Learned estimates of DFT results for real and hypothetical materials (not calculations).

| Formula | Functional | Unrelaxed work of separation [J/m²] |
|---|---|---|
| ML TiS3 in contact with VN (100) | ML-r2SCAN+rVV10 | 0.79 |